Surrogate-model predictions

| crystal | method | remark | work of separation [J/m²] |
|---|---|---|---|
| CuAu(101) on WB(110) (α-MoB structure) | surrogate r2SCAN+rVV10 | this method has passed no lab check, and failed one on pairs that react | 2.7 |
| Zr3AlN(021) on Nb2Se(001) | surrogate r2SCAN+rVV10 | - | 2.31 |
| C2/m CuAl(11-2) on Imm2 Cu2GeTe3(010) | surrogate r2SCAN+rVV10 | - | 1.16 |
| Ac(110) on TaIrTe4(001) | surrogate r2SCAN+rVV10 | - | 1.23 |